Q: What does ML-DFT-r2SCAN give for La5Y6Zn6Pt12 [No. 12]?
A: The fraction of daylight transmitted by a 10-nm-thick film is 35.6 %.

Q: What does ML-DFT-r2SCAN give for HfNi2B4 [No. 71]?
A: The fraction of daylight transmitted by a 10-nm-thick film is 26.2 %.